formula & symmetry & theory & estimated band gap [eV] \\
\hline
trigonal thallium mercury sulfide (TlHgS$_2$) & P3m1, #156 & ML-HSE06 & 0.14 \\
hexagonal rubidium fluoride (RbF) & P6$_3$/mmc, #194 & ML-HSE06 & 7.52 \\
TiH8N3O4PS & C2/c & ML-HSE06 & 3.36 \\
tetragonal CdAl$_2$GeP$_4$ & I-42m, #121 & ML-evGW0 & 2.48 \\